ML-r²SCAN with hybrid band edges gives the a-P2O3/4H-SiC heterojunction (remark: a learned potential made the glass; this method failed a lab check) a conduction band offset (barrier for electrons) of 4.3 eV.
ML-r2SCAN meta-GGA predicts that the AlCr/a-HfO2 interface, interfacial oxygen 4.5 nm⁻² (remark: a learned potential made the glass) has an unrelaxed W_ad of 3.0 J m-2.
ML-r2SCAN meta-GGA predicts that the (120) surface of SrNO2(PO4) (P21/c) has a γ_surf of 0.3 J m-2.
ML-r²SCAN with HSE06 band edges gives substitutional Cl on the O site (Cl_O) in CaTe2O5 (#14) (remark: further charges may be stable) a (+1/0) charge transition level above the VBM of 2.7 eV.
ML-r2SCAN meta-GGA gives SrDyGaO4 (#160) a r2SCAN-BTE orientationally averaged lattice thermal conductivity at 300 K in the isotopically pure limit of 6 W/mK.
ML-r2SCAN meta-GGA predicts that As36Ge22Te19Se23 glass (remark: a learned potential made the glass) has a static k value of 15.
ML-r2SCAN meta-GGA gives the (110) surface of Cd3ZnGa8O16 (P-4m2) a γ_surf of 1.2 J m-2.
ML-r²SCAN, from the Fermi surface predicts that GdZn3 (#59) has an average plasma frequency of 4.1 eV.
ML-HSE06 hybrid DFT predicts that RbNaSiAg3F13 (#19) has a predicted energy band gap of 2.1 eV.
ML-r²SCAN+rVV10 predicts that Rb2AgI3 (C2/m) has a formation energy per atom of -1.2 eV atom⁻¹.
ML-r2SCAN meta-GGA gives Mo2Ni (#140) a resistivity ρ at 300 K of 34 μΩ-cm.
ML-r²SCANh gives ScGeNbO6 (P-1) a formation energy per atom of -2.8 eV atom⁻¹.
ML-r²SCAN+rVV10 predicts that TlNbOCl4 (#2) has an effective mass of holes of 1.4 m0.
ML-r2SCAN meta-GGA gives Si0.52Al0.48O1.215N0.363 glass (remark: a learned potential made the glass) an energy of formation of -2.5 eV atom⁻¹.
ML-r²SCAN+rVV10 with HSE06 band edges predicts that the TaN(100)/ML SnO contact (remark: this method failed a lab check) has an n-type SBH of 1.5 eV.
ML-r2SCAN meta-GGA predicts that Tl2HgGaF6 (P63/mmc) has a m_e* of 0.9 m0.
ML-r2SCAN meta-GGA predicts that Hf8Ti9AlN17 (Pmmm) has a B_0 of 271 GPa.
ML-r2SCAN meta-GGA gives La8Ir4Pd (#230) a formation energy per atom of -0.7 eV atom⁻¹.
ML-r2SCAN meta-GGA predicts that a neutral Pd vacancy defect (Vac_Pd) in PdBi (#194) (Pd-rich) has an E_form of 0.7 eV.
ML-HSE06 hybrid DFT gives the (130) surface of CsDyCdTe3 (Cmcm) (from the bulk band edges) (remark: 4f levels left out) an ionization potential (IP) of 4.7 eV.
ML-r2SCAN meta-GGA gives RaBe2Si2O7 (#31) a B_0 of 102 GPa.
ML-r²SCAN+U predicts that the (100) surface of SO3 (Pnma) has an ionization potential (IP) of 9.9 eV.
ML-HSE06 hybrid DFT gives NaMg6TaIn2N8 (#162) a clamped-ion dielectric permittivity ε(∞) of 5.7.
ML-vdW-DF-cx predicts that PoO2 (#164) has a predicted energy band gap of 0.8 eV.